CrNiLi2F7 in Imma
functional: ML-r²SCAN+U and HSE06
strongest IR peak position: 497 cm⁻¹